Read every value below as a machine-learned estimate of what the stated method would give, not as a calculation or measurement. Some random noise has been added.

Note on Ti at an interstitial site added to the vacancy-dopant cluster Bi2V in silicon (Si) (remark: all defects neutral): binding energy of the added interstitial with surrogate HSE06 is 2.2 eV.
For a system consisting of an extra Mn atom between lattice sites at the interface of V on SiGe(110) (remark: an idealized interface), the surrogate r2SCAN segregation energy is -2.9 eV.
Property: best-site segregation energy; system: an interstitial Hf atom in the interfacial region of V₂C/Si(001) (remark: an idealized interface); surrogate r2SCAN value: -3.17 eV.
As for the Re(0001)/wurtzite-type AlN(112̄0) stack with 5.0e14 F atoms per square centimetre between the layers (remark: this method failed its lab check), the work of separation with surrogate r2SCAN+rVV10 comes out at 2.19 J/m2.
Applied to a vacant site bordered by one P in substitutional positions in diamond-cubic Ge after capturing interstitial Au, surrogate HSE06 gives the neutral-interstitial binding energy as 4.7 eV.
Estimated best-site segregation energy (interface minus semiconductor interior) for the La/Ge(111) interface with the Bi_Ge substitutional defect (remark: an idealized interface) (surrogate r2SCAN): -2.1 eV.
The segregation energy (negative when the best interface site is more stable than a site inside the semiconductor) for the Ir/Si(111) heterointerface hosting an interstitial C atom (remark: an idealized interface), according to surrogate r2SCAN, is about -2.2 eV.
With surrogate r2SCAN, the best-site segregation energy (interface minus semiconductor interior) for an interstitial Ti atom at the Si(001) face beneath a layer of LaSn₃ (remark: an idealized interface) is -1.97 eV.
This section concerns an aluminum–iron defect pair (AlGe–FeGe) in zincblende SiGe (ordered alloy), whose association energy (positive = bound) for neutral defects in surrogate HSE06 is 0.3 eV.
Estimated binding energy E_b (neutral defects, positive means attraction) for a V_O-Ni_Be pair in bromellite (beryllium monoxide) (surrogate HSE06): 2.1 eV.
The E_bind for neutral defects (positive means attraction) that surrogate HSE06 assigns to H on Si's site next to Sb on Ge's site in zinc-blende SiGe (F-43m, an ordered alloy) is about 1.57 eV.
Our surrogate HSE06 estimate of the binding energy E$_{b}$ (positive = bound) for neutral defects for a C$_{\mathrm{As}}$-P$_{\mathrm{As}}$ pair in cubic BAs (F$\bar{4}$3m, #216) is 0.5 eV.
The surrogate HSE06 data give the binding energy (positive if they attract) (between neutral defects) for the complex formed by a S interstitial and a Sb-on-N substitution (S_i–Sb_N) in 2H-aluminum nitride as about 1.2 eV.
According to surrogate HSE06, the complex binding energy (energy cost of separating the pair) for neutral pair from neutral constituents for a pair made of a P vacancy defect and W substituting for In in InP (indium phosphide) equals -0.12 eV.
As for BeAu on Si(001) with an interstitial Zr atom at the interface (remark: an idealized interface), the interfacial dopant segregation energy with surrogate r2SCAN comes out at -3.1 eV.
[surrogate HSE06] The incremental binding energy (separate cluster and interstitial minus the combined complex, all neutral) for the defect in germanium (Ge) made by adding an interstitial Ni atom to a dopant-vacancy complex of composition Sb2V is about 2.67 eV.
Estimated interfacial dopant segregation energy for the W interstitial at the Si(001) face beneath a layer of NiB (remark: an idealized interface) (surrogate r2SCAN): -2.3 eV.
In surrogate r2SCAN, the segregation energy (final minus initial energy as the dopant leaves the semiconductor interior for the best interface site) associated with a single Cl interstitial at the interface that Si(001) forms with HfH₂ (remark: an idealized interface) is -2.3 eV.
